# A fitted model's guesses for possibly hypothetical materials (not calculations)

- K<sub>2</sub>Cu<sub>3</sub>Ge<sub>5</sub>O<sub>14</sub> (No. 2): ML-r²SCAN electronic dielectric constant 3.31